crystal; symmetry; system; functional; mean lattice thermal conductivity with one isotope of each element at 300 K by the Boltzmann equation in r2SCAN [W/(m K)]
LiCdAlTe3; Cm, #8; -; ML-DFT-r2SCAN; 4
Rb3Al2P3; P-4n2, #118; temperature: 300; ML-r²SCAN+rVV10; 1.7